Task: estimate the ML-r²SCAN+rVV10 result for a (131) slab of Sn2InBi3Se8 in C2/m, no. 12 (from the bulk band edges).
Answer: E_vac − E_VBM 4.87 eV

Task: estimate the ML-HSE06 result for a (111) slab of Zn3Be7Si4N12 in P-1, no. 2 (from the bulk band edges).
Answer: E_vac − E_VBM 6.06 eV

Q: What does ML-r2SCAN give for a (001) slab of EuRaF5 in C2/c, no. 15 (from the bulk band edges)?
A: The E_vac − E_VBM is 6.38 eV.

Q: What does ML-HSE06 give for a (011) slab of C13H7F4N in P2_1, no. 4 (from the bulk band edges)?
A: The E_vac − E_VBM is 6.62 eV.

Q: What does ML-HSE06 give for the (101) surface of TlOBr in Pmmn (from the bulk band edges)?
A: The E_vac − E_VBM is 7.84 eV.

Q: What does ML-HSE06 give for a (100) slab of TiYO3 in Pnma, no. 62 (from the bulk band edges)?
A: The E_vac − E_VBM is 3.73 eV.

Task: estimate the ML-r²SCAN+rVV10 result for a (133) slab of AgGdBaSeS2 in Cmcm, no. 63 (from the bulk band edges).
Answer: E_vac − E_VBM 4.72 eV

Q: What does ML-HSE06 give for a (100) slab of La2Ba3Sb4 in P4_1, no. 76 (from the bulk band edges)?
A: The E_vac − E_VBM is 3.67 eV.

Task: estimate the ML-HSE06 result for a (100) slab of CuYCaO3 in P2_1/m, no. 11 (from the bulk band edges).
Answer: E_vac − E_VBM 4.68 eV

Q: What does ML-r2SCAN give for a (011) slab of ThSr2SO3 in P2_1/m, no. 11 (from the bulk band edges)?
A: The E_vac − E_VBM is 4.49 eV.

Task: estimate the ML-HSE06 result for a (103) slab of WTaCsN4 in I-4, no. 82 (from the bulk band edges).
Answer: E_vac − E_VBM 5.73 eV

Q: What does ML-r2SCAN give for a (91-1) slab of Al5CsS8 in C2/m, no. 12 (from the bulk band edges)?
A: The E_vac − E_VBM is 5.87 eV.

Q: What does ML-r2SCAN give for a (110) slab of VAsO5 in C2/c, no. 15 (from the bulk band edges)?
A: The E_vac − E_VBM is 9.75 eV.

Q: What does ML-HSE06 give for a (211) slab of ScSbO4 in I4_1/a, no. 88 (from the bulk band edges)?
A: The E_vac − E_VBM is 8.52 eV.

Task: estimate the ML-HSE06 result for the (001) surface of Pb2H2NiO2Se2 in I4/mmm (from the bulk band edges).
Answer: E_vac − E_VBM 5.32 eV

Q: What does ML-HSE06 give for a (011) slab of InPO3 in Pnma, no. 62 (from the bulk band edges)?
A: The E_vac − E_VBM is 5.87 eV.